Calculated results with some random noise added

compound  symmetry  case  method  remark  result
diamond-cubic C  -  interstitial Cu diffusion, q = +1  approximate HSE06  The lowest form's or the saddle's largest moves, in the smaller cell and then in HSE06, add up to over 0.8 Å, so HSE06's value is less sure  migration barrier (in all three dimensions) 0.47 eV
fluorite-type CaF₂  -  interstitial Si diffusion, q = +4  approximate r2SCAN  8 of the search's elastic bands or relaxations gave no result, which could hide a lower path; r2SCAN's barrier changed by -0.53 eV from the smaller supercell to the larger, so it may not be converged in the cell's size; Not every hop of the path was converged in the final supercell; The lowest form's or the saddle's largest moves, in the smaller cell and then in HSE06, add up to over 0.8 Å, so HSE06's value is less sure  migration barrier (in all three dimensions) 1.86 eV
ZrO2  P21/c  Cu migration by the interstitial mechanism, monoclinic, charge +1  approximate r2SCAN  -  migration barrier (within the (1 0 0) plane) 2.09 eV
zinc-blende BAs  -  interstitial Cr diffusion, q = +1, unpaired electrons: 5  approximate HSE06  -  migration barrier (in all three dimensions) 1.76 eV
4H-SiC  -  interstitial B diffusion, q = +1  approximate HSE06  -  migration barrier (within the (0 0 1) plane) 0.72 eV
YOF  R-3m  Br migration by the interstitial mechanism, rhombohedral, charge +1  approximate HSE06  -  migration barrier (in all three dimensions) 1.73 eV
bixbyite In₂O₃  -  interstitial Pt diffusion, q = +2  approximate r2SCAN  r2SCAN's barrier changed by +0.32 eV from the smaller supercell to the larger, so it may not be converged in the cell's size  migration barrier (in all three dimensions) 1.07 eV
zinc-blende ZnS  -  interstitial B diffusion, q = -1  approximate r2SCAN  -  migration barrier (in all three dimensions) 0.57 eV
anatase TiO₂  -  interstitial S diffusion, q = +2  approximate r2SCAN  -  migration barrier (in all three dimensions) 0.21 eV
Nb  Im-3m  W migration by the vacancy mechanism, bcc, on Nb's site, paired with a vacancy of Nb  approximate r2SCAN  -  migration barrier (in all three dimensions) 1.87 eV
ZnTe  F-43m  B migration by the interstitial mechanism, zinc-blende, charge +1  approximate r2SCAN  -  migration barrier (in all three dimensions) 0.88 eV
GaAs  -  interstitial Na diffusion, q = +1  approximate HSE06  -  migration barrier (in all three dimensions) 0.38 eV
rutile SnO₂  -  interstitial La diffusion, q = +3  approximate r2SCAN  The lowest form's or the saddle's largest moves, in the smaller cell and then in HSE06, add up to over 0.8 Å, so HSE06's value is less sure  migration barrier (in all three dimensions) 1.36 eV
AlAs  -  interstitial K diffusion, q = +1  approximate r2SCAN  -  migration barrier (in all three dimensions) 1.34 eV
NiSi  Pnma  P migration by the vacancy mechanism, orthorhombic, on Si's site, paired with a vacancy of Si  approximate r2SCAN  -  migration barrier (at least along [0 1 0]) 1.55 eV
ZnSe  -  interstitial Ge diffusion, q = 0  approximate HSE06  -  migration barrier (in all three dimensions) 0.42 eV
HfZrO4  Pc  Mg migration by the interstitial mechanism, ordered ferroelectric, charge +2  approximate r2SCAN  -  migration barrier (along [1 0 0]) 2.26 eV
β-Ga₂O₃  -  interstitial Mo diffusion, q = +4, unpaired electrons: 2  approximate r2SCAN  r2SCAN's barrier changed by +0.31 eV from the smaller supercell to the larger, so it may not be converged in the cell's size; In r2SCAN a form with the displaced host atom further from the guest, or the host further rearranged, lies up to 0.3 eV below the lowest compact form  migration barrier (along [0 0 1]) 1.45 eV
cuprite Cu₂O  -  interstitial As diffusion, q = +1  approximate r2SCAN  The lowest form's or the saddle's largest moves, in the smaller cell and then in HSE06, add up to over 0.8 Å, so HSE06's value is less sure  migration barrier (in all three dimensions) 0.61 eV
Ag  -  migration of the In(Ag)–Va(Ag) pair  approximate r2SCAN  -  migration barrier (in all three dimensions) 0.43 eV
Rh  -  migration of the Cr(Rh)–Va(Rh) pair  approximate r2SCAN  -  migration barrier (in all three dimensions) 1.08 eV
garnet Y₃Al₅O₁₂  -  interstitial Fe diffusion, q = +3, unpaired electrons: 5  approximate HSE06  -  migration barrier (in all three dimensions) 1.19 eV
InP  -  migration of the S(P)–Va(P) pair, q = 0  approximate HSE06  -  migration barrier (in all three dimensions) 1.91 eV
fluorite-type CoSi₂  -  migration of the Mo(Co)–Va(Co) pair  approximate r2SCAN  -  migration barrier (in all three dimensions) 2.54 eV